Machine-learning estimates, not calculations

Within ML-estimated r2SCAN+rVV10, PdCoO2(0001) [R-3m] on a LiF(100) [Fm-3m] substrate (remark: this method failed a lab check: work of separation) is found to have an interfacial work of separation of 0.85 J/m^2. ZrPtGe(001) [Pnma] on a Co2FeSi(110) [Fm-3m] substrate was studied in ML-estimated r2SCAN+rVV10, where its interfacial work of separation equals 3.68 J/m^2.